Machine-learning estimates, not calculations

According to ML-HSE06, a vacancy of O next to interstitial K in α-quartz SiO2 (P3221) has a binding energy Eb (V_{O}[0] + K_{i}[+1] -> (V_{O}-K_{i})[+1], > 0 is attractive) of 0.15 eV.

At the surrogate HSE06 level, Lu_{Hf}–Se_{O} in m-hafnium oxide shows a binding energy Eb (Lu_{Hf}[-1] + Se_{O}[+2] -> (Lu_{Hf}-Se_{O})[+1], > 0 is attractive) of 0.78 eV.

According to estimated HSE06, Ga_{Al}–Lu_{Al} in alpha-alumina (R-3c) has a binding energy Eb (Ga_{Al}[0] + Lu_{Al}[+1] -> (Ga_{Al}-Lu_{Al})[+1], > 0 is attractive) of 0.07 eV.

At the ML-estimated HSE06 level, Mo_{Zr}–Nb_{Zr} in baddeleyite (zirconia) shows a binding energy Eb (neutral defects, > 0 is attractive) of 0.08 eV.

According to ML-predicted HSE06, Si_{N}–Be_{i} in GaN (gallium nitride) has a binding energy Eb (neutral defects, > 0 is attractive) of 3.24 eV.

At the surrogate HSE06 level, P_{Zr}–V_{O} in ordered Hf0.5Zr0.5O2 (Pc) (an ordered alloy) shows a binding energy Eb (Fermi level at the host's own trapped hole's level, > 0 is attractive) of 0.72 eV.

At the ML-estimated HSE06 level, Cl on Si's site next to Si on C's site in 3C-SiC (F-43m) shows a binding energy Eb (Cl_{Si}[+1] + Si_{C}[0] -> (Cl_{Si}-Si_{C})[+1], > 0 is attractive) of 1.75 eV.